Predictions of a model fitted to DFT for possibly hypothetical materials.

With ML-r2SCAN meta-GGA, we obtain for a neutral vacant Ba site in BaFe2GeSe6 [No. 130] (Ba-rich growth conditions) a total magnetic moment change ΔM of -0.02 Bohr magnetons.

Calculations on Hf2Pd3Ga [P63/mmc] with ML-r2SCAN meta-GGA yield a minimum plasma energy ħω_p of 2.80 eV.

With ML-r2SCAN shifted to the HSE06 gap, we obtain for LiSr2(CN2)I3 [No. 227] an estimated absorption threshold measured from the band-gap energy of 0.307 eV.

With ML-r2SCAN meta-GGA, we obtain for V4N2SbS [No. 187] a transverse elastic wave velocity v_t of 3.32 km s⁻¹.